## MgAl2Cd2Si3As8 (space group P63mc)
ML-DFT (r2SCAN) results
mean lattice thermal conductivity with one isotope of each element at 300 K by the Boltzmann equation in r2SCAN: 10.2 W/(m K)

## orthorhombic Sr7Zr6O19 (space group Cmc2_1)
ML-DFT (r2SCAN) results
electronic permittivity: 4.04